Estimated by a model fitted to DFT

[ML-predicted HSE06] 4H-SiC, Ba substitutional on Si neighboring a C-on-Si antisite defect (remark: shallow levels aren't counted): transition level above valence band (-1/-2) = 2.21 eV
[surrogate HSE06] α-Al2O3 (R-3c), Fe on Al's site next to Ge on Al's site: binding energy (positive if they attract) (Fe_Al(+1) + Ge_Al(+1) → Fe_Al–Ge_Al(+2)) = -0.41 eV
[ML-estimated HSE06] monoclinic HfO2 (P2_1/c), Sc substitutional on Hf neighboring a Ta substitutional on Hf: binding energy (positive if they attract) (Sc_Hf(0) + Ta_Hf(+1) → Sc_Hf–Ta_Hf(+1)) = 0.07 eV
[ML-estimated HSE06] baddeleyite (ZrO2), As substitutional on Zr neighboring a W substitutional on Zr: binding energy (positive if they attract) (between neutral defects) = 1.08 eV
[ML-predicted HSE06] β-Ga2O3, As substitutional on O neighboring a Ge substitutional on Ga: binding energy (positive if they attract) (As_O(+3) + Ge_Ga(+1) → As_O–Ge_Ga(+4)) = -1.16 eV
[surrogate HSE06] GaN, K substitutional on Ga neighboring a Se substitutional on N: binding energy (positive if they attract) (Fermi level at the valence band's top) = 0.32 eV
[estimated HSE06] quartz (SiO2) (P3_221), N substitutional on O neighboring Cr at an interstitial site (remark: shallow levels aren't counted): transition level above valence band (+2/+1) = 0.85 eV
[ML-predicted HSE06] diamond cubic Si (Fd-3m), interstitial N next to interstitial Si (remark: shallow levels aren't counted): transition level above valence band (+1/-1) = 1.09 eV